Approximate values from a learned model for real and hypothetical materials (not calculations):

We ran ML-r2SCAN+rVV10 with HSE06 band edges on the SiO₂(001) [I4̄2d]/HfZrO₄(001) [P2₁] [ferroelectric hafnia (100)] interface and found that its hole barrier from the film into the substrate is -1.2 eV.

When Zn0.4375Mg0.5625S0.875Se0.125/Cd0.3125Mg0.6875S0.9375Se0.0625 on Ge(110) is calculated with ML-HSE06 with spin–orbit coupling (remark: this method failed a lab check), the hole barrier from the first layer into the second layer is 0.1 eV.

We ran ML-r2SCAN+rVV10 on the MoSe₂(0001) [P6₃/mmc]/AlN(112̄0) [P6₃mc] interface (remark: this method failed a lab check) and found that its work of separation is 0.4 J m⁻².

When SrAu6Zn6 (space group Pmm2) is calculated with ML-r²SCAN, the formation enthalpy is -0.3 eV/atom.

When the TaN(112̄0) [P6̄2m]/Cu₃Sn(021) [Pmmn] interface is calculated with ML-r2SCAN+rVV10 (remark: this method failed a lab check), the work of separation is 1.5 J m⁻².

When Pnna GeAsSe(001) on P42/mnm MgTa2O6(101) is calculated with ML-r2SCAN+rVV10 with HSE06 band edges, the hole barrier from the film into the substrate is 1.6 eV.

When a neutral missing carbon atom in Al₄C₂BiP (space group P6̄m2, no. 187) (C-rich regime) is calculated with ML-r²SCAN, the defect formation enthalpy ΔHf is 2.3 eV.

When In0.0625Al0.9375As0.6875Sb0.3125/GaP0.75Sb0.25 on In0.1875Ga0.8125As(001) is calculated with ML-HSE06 with spin–orbit coupling (remark: this method failed a lab check), the hole barrier from the first layer into the second layer is -0.1 eV.

We ran ML-HSE06 with spin–orbit coupling on the SiGe (Ge fraction 0.15625)/HgZnSe (Hg fraction 0.1875) heterojunction, strained to Si₀.₂₅Ge₀.₇₅ (110) (remark: this method failed a lab check) and found that its electron barrier from the first layer into the second layer is 0.0 eV.

When the (100) surface of Pb5SeS4 (space group I4/m) (from the bulk band edges) is calculated with ML-r²SCAN, the IP is 4.5 eV.

When the (1-21) surface of La5Y3Al6 (space group P1) is calculated with ML-r²SCAN, the γ_surf is 1.0 J m⁻².

We ran ML-r²SCAN on Ca13Hg3Pd2Pb3O24 (space group P-1) and found that its low-frequency dielectric constant is 15.

We ran ML-r2SCAN+rVV10 on glassy In₂O₃-SiO₂-WO₃-Al₂O₃ (25.7 mol% In₂O₃, 24.3 mol% WO₃ and 9.5 mol% Al₂O₃, balance SiO₂) (remark: a learned potential made the glass) and found that its formation energy per atom is -2.4 eV/atom.

When Ge₃IrS₈ (space group P3̄1m, no. 162) is calculated with ML-rev-vdW-DF2, the estimated band gap is 0.0 eV.

We ran ML-r2SCAN+rVV10 with HSE06 band edges on the RbF(100) [Fm3̄m]/SiC(110) [F4̄3m] interface and found that its hole barrier from the film into the substrate is -3.8 eV.

When glassy Nb₀.₈₃Bi₀.₁₇O₂.₃₃ is calculated with ML-r2SCAN+rVV10 (remark: a learned potential made the glass), the elastic modulus is 63 GPa.

When Sr in Mo at 550 K is calculated with ML-r²SCAN, the Gibbs free energy of grain boundary segregation is -2.2 eV.

We ran ML-r²SCAN on La₄Ga₂O₉ (space group P2₁/c, no. 14) and found that its electron effective mass is 0.5 m_0.

When In and Se on each other's sites in HgIn2Se4 (space group I-4) (charge: 0) is calculated with ML-r2SCAN+rVV10, the defect formation energy E_form of a closely spaced antisite pair is 3.9 eV.

We ran ML-r2SCAN+rVV10 on glassy Al₂O₃-HfO₂-ZrO₂-La₂O₃ (27.2 mol% ZrO₂, 25.2 mol% Al₂O₃ and 10.9 mol% La₂O₃, balance HfO₂) (remark: a learned potential made the glass) and found that its elastic modulus is 128 GPa.

We ran ML-r²SCAN on glassy SiO₂-Al₂O₃-Y₂O₃ (27.7 mol% Al₂O₃ and 14.2 mol% Y₂O₃, balance SiO₂) (remark: a learned potential made the glass) and found that its formation energy per atom is -3.2 eV/atom.

When glassy Al₄Sb₂₃Se₆₃Te₁₀ is calculated with ML-HSE (remark: a learned potential made the glass), the estimated Eg (without band tails) is 1.4 eV.

We ran ML-r²SCAN on Y₂Si(PO₄)₂(P₂O₇) (space group P2₁2₁2, no. 18) and found that its low-frequency dielectric constant is 6.1.

When amorphous Si51Zn35Fe14 oxide is calculated with ML-r2SCAN+rVV10 (remark: a learned potential made the glass), the formation energy per atom is -2.5 eV/atom.

We ran ML-r²SCAN on K₂MoI₄O₁₄ (space group C2/c, no. 15) and found that its mh* is 5 m_0.

When I41/amd Sn(110) on Fm-3m Au(111) is calculated with ML-r2SCAN+rVV10 (remark: this method failed a lab check), the work of separation is 1.7 J m⁻².

We ran ML-r2SCAN+rVV10 on the MoO₂(010) [P2₁/c]/TiO₂(101) [P4₂/mnm] interface (remark: this method failed a lab check) and found that its work of separation is 2.5 J m⁻².

When Ce₃ZnS₆ (space group Cmc2₁, no. 36) is calculated with ML-r²SCAN, the estimated band gap is 0.0 eV.

When Ba₄Sr₂Fe₆As₆N₂O (space group P1̄, no. 2) is calculated with ML-r²SCAN, the mh* is 2.8 m_0.

When Ho4TaCr7B4O32 (space group I-42m) is calculated with ML-r2SCAN+U and HSE06, the low-frequency dielectric constant is 13.

When InK₂NaP₂Si₂ (space group Pnma, no. 62) is calculated with ML-r2SCANh, the estimated band gap is 1.9 eV.

We ran ML-r²SCAN on amorphous As83Al17 oxide (remark: a learned potential made the glass) and found that its formation energy per atom is -2.0 eV/atom.